Q: What does ML-r2SCAN with hybrid band edges give for a-SiZrO$_{4}$ deposited on InGaP$_{2}$ (remark: a learned potential made the glass; this method failed a lab check)?
A: The conduction band offset (SiZrO$_{4}$ minus InGaP$_{2}$) is 2.42 eV.